Estimates for ideal, clean interfaces

* P-6m2 ZrTe(10-11) on I-42d SiO2(001): surrogate r2SCAN+rVV10 (remark: this method failed a lab check: work of separation) work of separation 2.4 J/m²
* tetragonal CuAl₂(211) grown on tetragonal AlInP₂(112) [zincblende (110)]: surrogate r2SCAN+rVV10 (remark: this method failed a lab check: work of separation) work of separation 1.3 J/m²